Machine-learning estimates for materials that may not exist (not simulated directly)

ML-r2SCAN meta-GGA gives La8FeAl2 (space group P31m) a modulus of rigidity of 15.6 GPa.